Approximate values from a learned model

We ran ML-r2SCAN on the (110) Au12CaPt4 surface (#204) and found that its WF is 4.99 eV.

We ran ML-r2SCAN+rVV10 on CaMnSe2 (#14) and found that its incompressibility is 46.8 GPa.

When a substitutional Li impurity at the Cd site in ordered Mg0.5Cd0.5Te0.5Se0.5 (#160) is calculated with ML-r2SCAN+rVV10 with HSE06 band edges (remark: further charges may be stable), the acceptor level (0/-) above Ev is 0.11 eV.

We ran ML-r2SCAN, from the Fermi surface on CoCu5Ni4 (#12) and found that its average plasma frequency ωp is 5.19 eV.

We ran ML-r2SCAN on K2P2Si (#72) and found that its isotopically pure average lattice thermal conductivity at 300 K (r2SCAN, BTE) is 2.49 W/(m·K).

When amorphous W35Te35S30 (at.%) is calculated with ML-r2SCAN+rVV10 (remark: a learned potential made the glass), the mass density is 7.80 g/cm³.

When Cu4O21Sr7Tc6 (#2) is calculated with ML-r2SCAN+U and HSE06, the optical permittivity ε_opt is 6.22.

When the (30-1) surface of Ti11Al3V2N10 (C2/m) is calculated with an ML model of the study of adsorption in HSE06 (starting from r2SCAN's structures), the adsorption energy E_ads of H at the HSE06 level is -0.76 eV.

We ran ML-r2SCAN+rVV10 on AgMg(110) on top of Ta2Si(101) (CuAl2 type) (remark: this method failed a lab check) and found that its work of separation (WoS) is 2.61 J/m².

We ran ML-r2SCAN on a dilute solid solution of aluminum in Nb (#191) and found that its enthalpy of dissolution of the solute from its elemental form is -0.80 eV.

When F6O4RuSr4 (#2) is calculated with ML-r2SCAN+rVV10 (remark: without LO-TO splitting), the highest optical phonon frequency at Γ is 852 1/cm.

We ran ML-r2SCAN with HSE06 band edges on Si(111) with a ScNiSi overlayer, with Se segregation (remark: this method failed a lab check) and found that its n-type Schottky barrier height is 0.33 eV.

We ran ML-r2SCAN with HSE06 band edges on Ti on Al's site in AgAlO2 (Pna21) (remark: further charges may be stable) and found that its donor level (+/0) above Ev is 2.37 eV.

We ran ML-r2SCAN on the W(H) alloy at 500 K and found that its grain boundary segregation free energy is -1.45 eV.

We ran ML-r2SCAN+rVV10 on Ge10H12N2O2 (#64) and found that its electron band mass is 0.72 m_0.

When an O vacancy in Cr2O7Tl2 (#2) (in the growth that favours it most) is calculated with ML-r2SCAN with HSE06 band edges (remark: further charges may be stable), the defect formation energy at mid-gap is 0.60 eV.

When AlSe6Zr2 (#1) is calculated with ML-r2SCAN, the electrical resistivity at 300 K is 119 μΩ cm.

When SrCoRhGe2 (I-4m2) is calculated with ML-r2SCAN, the plasma frequency ωp is 3.26 eV.

When N vacancy hopping in NNiY2 (#63) (path: the easiest) is calculated with ML-r2SCAN on a learned potential's paths, the barrier height for migration is 2.41 eV.

We ran ML-r2SCAN+rVV10 on the (0001) OSb2SnZn2 surface (#160) and found that its surface formation energy is 0.36 J/m².

We ran ML-HSE06 + SOC on GaSb/In0.6875Ga0.3125As0.875Sb0.125 on InP(001) (remark: this method failed a lab check) and found that its conduction-band offset (second layer minus the first layer) is -0.96 eV.

We ran ML-r2SCAN+rVV10 with HSE06 band edges on 1L SnSe2/Td-WTe2 (remark: this method failed a lab check) and found that its n-type Schottky barrier height is 0.21 eV.

We ran ML-HSE06 + SOC on a Hg0.3125Mg0.6875S/In0.75Al0.25P heterostructure, coherently strained to (110)-oriented GaAs (remark: this method failed a lab check) and found that its valence-band offset (first layer minus the second layer) is -1.14 eV.

We ran ML-r2SCAN+rVV10 on BaSrMgIr (R3m) and found that its incompressibility is 20.5 GPa.

We ran ML-r2SCAN+rVV10 on CsRbSe (#129) and found that its modulus of rigidity is 5.6 GPa.

When Ni(111) on top of MgSiN2(100) (β-NaFeO2 type) is calculated with ML-r2SCAN+rVV10 with HSE06 band edges, the n-type Schottky barrier height is 3.30 eV.

When a substitutional Ge impurity at the B site in BSe3Tl3 (#11) is calculated with ML-r2SCAN+rVV10 with HSE06 band edges (remark: further charges may be stable), the donor level (+/0) above Ev is 0.39 eV.

When the trigonal MgO2H2(0001)/rhombohedral GeSb2Te4(0001) interface is calculated with ML-r2SCAN+rVV10 (remark: this method failed a lab check), the work of interfacial separation is 0.21 J/m².

When Ca9GaGe2Zn9 (#6) is calculated with ML-r2SCAN, the modulus of rigidity is 25.6 GPa.

When the (131) surface of Ag3RhF6 (C2/m) (from the bulk band edges) is calculated with ML-HSE06, the ionisation energy is 7.29 eV.

When La(111) on top of V2O5(001) (shcherbinaite type) is calculated with ML-r2SCAN+rVV10 with HSE06 band edges, the n-type Schottky barrier height is 0.42 eV.

We ran ML-r2SCAN+rVV10 on the rhombohedral CaSnF6(01-12)/orthorhombic ZnSb(010) interface (remark: this method failed a lab check) and found that its work of interfacial separation is 0.35 J/m².